Estimates, from a fitted model

For each compound: ML-estimated Poisson's ratio ν; ML-estimated mean atomic volume [Å³]; ML-estimated Knoop hardness [gigapascals]; ML-estimated highest optical mode frequency [meV]; ML-estimated formation enthalpy [eV/atom]
ZrC0.846Si0.094 (Fm-3m), 0.19 13.85 18 79.3 -1.05
Tc0.96Ru0.04, 0.32 14.34 4.8 27.7 -0.05